Learned estimates of DFT results (not simulated directly)

Calculations on Cl10 Fr1 Sc1 Tl4 (space group P$\bar{6}$, #174) with ML-HSE06 hybrid DFT yield a predicted band gap of 3.37 eV.
Calculations on Ag2 Pt3 Rh1 Se8 (space group R$\bar{3}$m, #166) with ML-r²SCAN+rVV10 yield a bulk modulus of 89 GPa.
Calculations on Sr7Pb2B2N4 (space group P4/nmm) with ML-r2SCAN meta-GGA yield a phonon-limited resistivity at 300 K of 55 μΩ cm.
With ML-r²SCAN+rVV10 with HSE06 band edges, we obtain for the Sb$_{i}$ defect in RbOH·3H$_{2}$O (space group P2$_{1}$/c, #14) (in the growth that favours it most) (remark: further charges may be stable) a formation energy with Fermi level in mid gap of 3.27 eV.